Machine-learning estimates, not calculations

We ran surrogate r2SCAN+rVV10 on a TiN(001)/WO₃(001) stack (remark: this method failed a lab check: a work of adhesion's change between two substrates) and found that its work of separation W_sep is 1.29 J m⁻². We ran surrogate r2SCAN+rVV10 on R-3c Al2O3(01-12) on P2/c ScTaO4(110) and found that its work of separation W_sep is 1.54 J m⁻². When P-31m Ta2N(11-2-1) on Fd-3m LaRu2(111) is calculated with surrogate r2SCAN+rVV10, the work of separation W_sep is 2.98 J m⁻². We ran surrogate r2SCAN+rVV10 on tetragonal ZnSb₂O₆(101) on rhombohedral ZnPtF₆(01-12) and found that its work of separation W_sep is 1.01 J m⁻². We ran surrogate r2SCAN+rVV10 on tetragonal CuAlSe₂(110) on monoclinic SrNb₂O₆(010) and found that its work of separation W_sep is 0.8 J m⁻². When an Ag(001)/Mg-terminated KMgF₃(001) stack is calculated with surrogate r2SCAN+rVV10 (remark: this method failed a lab check: a work of adhesion's change between two substrates), the work of separation W_sep is 0.47 J m⁻². When orthorhombic OsP₂(001) on cubic MgAl₂O₄(111) is calculated with surrogate r2SCAN+rVV10, the work of separation W_sep is 2 J m⁻². When tetragonal V₅Si₃(100) on tetragonal FeF₂(001) is calculated with surrogate r2SCAN+rVV10 (remark: this method failed a lab check: work of separation), the work of separation W_sep is 2.75 J m⁻². We ran surrogate r2SCAN+rVV10 on Pm-3n Mo3Ge(100) on Fd-3m YNi2(100) and found that its work of separation W_sep is 4.29 J m⁻². We ran surrogate r2SCAN+rVV10 on hexagonal Ti₂GaC(0001) on tetragonal V₃S(110) and found that its work of separation W_sep is 3.76 J m⁻². When P63/mmc Ti3AlC2(0001) on P63/mmc MnSb(10-11) is calculated with surrogate r2SCAN+rVV10, the work of separation W_sep is 3.45 J m⁻². We ran surrogate r2SCAN+rVV10 on orthorhombic ZrPtGe(100) on hexagonal Ru(10-10) and found that its work of separation W_sep is 4.69 J m⁻². When a La(111)/Ti-terminated Ti₂AlN(0001) stack is calculated with surrogate r2SCAN+rVV10 (remark: this method has passed no lab check, and failed one on pairs that react), the work of separation W_sep is 2.9 J m⁻². We ran surrogate r2SCAN+rVV10 on cubic LiTl(110) on hexagonal NiAs(10-10) and found that its work of separation W_sep is 1.59 J m⁻². When tetragonal Nb₅Si₃(110) on TaN(10-10) [P-62m] is calculated with surrogate r2SCAN+rVV10, the work of separation W_sep is 4.32 J m⁻². We ran surrogate r2SCAN+rVV10 on cubic YAg(110) on cubic Ni₃Ge(100) and found that its work of separation W_sep is 3.87 J m⁻². When orthorhombic ZrGe₂(001) on monoclinic TaSb₂(20-1) is calculated with surrogate r2SCAN+rVV10, the work of separation W_sep is 1.67 J m⁻². We ran surrogate r2SCAN+rVV10 on cubic TiW(100) [bcc (100)] on cubic YRh₂(111) and found that its work of separation W_sep is 3.95 J m⁻². When I4/m Zr5Te4(110) on Fm-3m BaF2(111) is calculated with surrogate r2SCAN+rVV10 (remark: this method failed a lab check: work of separation), the work of separation W_sep is 0.65 J m⁻². We ran surrogate r2SCAN+rVV10 on cubic ScAl₃(110) on orthorhombic YGe₃(021) and found that its work of separation W_sep is 2.25 J m⁻². When I4/mcm CoSn2(100) on Fd-3m LaRh2(111) is calculated with surrogate r2SCAN+rVV10, the work of separation W_sep is 2.45 J m⁻². We ran surrogate r2SCAN+rVV10 on Pnma NiGe(001) on Cmcm ZrGe2(021) and found that its work of separation W_sep is 1.92 J m⁻². We ran surrogate r2SCAN+rVV10 on hexagonal AuSn(0001) on tetragonal Zr₅Te₄(100) and found that its work of separation W_sep is 1.33 J m⁻². We ran surrogate r2SCAN+rVV10 on Pm-3m NbRh3(100) on R32 Ni3S2(10-11) and found that its work of separation W_sep is 3.41 J m⁻². We ran surrogate r2SCAN+rVV10 on Pmmn Ag3Sn(100) on F-43m NiMnSb(110) and found that its work of separation W_sep is 1.78 J m⁻². When C2/m TaSb2(20-1) on Cmcm ZrSi2(010) is calculated with surrogate r2SCAN+rVV10, the work of separation W_sep is 2.43 J m⁻². When hexagonal Zr(0001) on rhombohedral Bi₂Te₂Se(0001) is calculated with surrogate r2SCAN+rVV10 (remark: this method failed a lab check: work of separation), the work of separation W_sep is 1.67 J m⁻². When a Sr(111)/VB(101) stack is calculated with surrogate r2SCAN+rVV10 (remark: this method has passed no lab check, and failed one on pairs that react), the work of separation W_sep is 2.13 J m⁻². We ran surrogate r2SCAN+rVV10 on Mo(110) on TiO2(101) (rutile structure) (remark: this method failed a lab check: a work of adhesion's change between two substrates) and found that its work of separation W_sep is 2.5 J m⁻². We ran surrogate r2SCAN+rVV10 on a Ca(111)/LaAlO₃(10−10) stack (remark: this method failed a lab check: a work of adhesion's change between two substrates) and found that its work of separation W_sep is 1.11 J m⁻². We ran surrogate r2SCAN+rVV10 on P6/mmm TiB2(0001) on Pm-3m TiTc(100) and found that its work of separation W_sep is 5.7 J m⁻². When cubic NbRh₃(111) on tetragonal InBi(102) is calculated with surrogate r2SCAN+rVV10, the work of separation W_sep is 2.53 J m⁻².